Machine-learning estimates, not calculations

[ML-estimated HSE06 hybrid DFT] w-aluminum nitride, (As_N + Ge_Al) complex (remark: shallow levels aren't counted): trap level Et − Ev (3+/2+) = 0.04 eV
[ML-estimated HSE06 hybrid DFT] monoclinic hafnia (P2₁/c), (Be_Hf + Ca_Hf) complex (remark: shallow levels aren't counted): trap level Et − Ev (2-/4-) = 2.29 eV
[ML-HSE06 hybrid DFT] InGaZnO₄ (IGZO) (P2/m), (P_O + Ti_In) complex, an ordered alloy (remark: shallow levels aren't counted): trap level Et − Ev (4+/2+) = 1.11 eV
[ML-estimated HSE06 hybrid DFT] wurtzite gallium nitride (P6₃mc), (Se_N + Sn_Ga) complex (remark: shallow levels aren't counted): trap level Et − Ev (2+/+) = 3.14 eV
[ML-predicted HSE06 hybrid DFT] α-quartz silica (P3₂21), (Fe_Si + S_O) complex (remark: shallow levels aren't counted): trap level Et − Ev (2+/+) = 0.92 eV
[ML-predicted HSE06 hybrid DFT] ordered Hf₀.₅Zr₀.₅O₂ (Pc), (Si_Hf + Zn_Hf) complex, an ordered alloy (remark: shallow levels aren't counted): trap level Et − Ev (2-/4-) = 5.28 eV
[ML-estimated HSE06 hybrid DFT] α-aluminum oxide (R3̄c), (Sc_Al + Nᵢ) complex (remark: shallow levels aren't counted): trap level Et − Ev (+/0) = 2.74 eV
[ML-estimated HSE06 hybrid DFT] baddeleyite (zirconium dioxide), (B_Zr + In_Zr) complex (remark: shallow levels aren't counted): trap level Et − Ev (2+/+) = 0.26 eV
[estimated HSE06 hybrid DFT] diamond cubic Si (Fd-3m), Pd on Si's site next to Se on Si's site (remark: shallow levels aren't counted): trap level Et − Ev (+/0) = 0.71 eV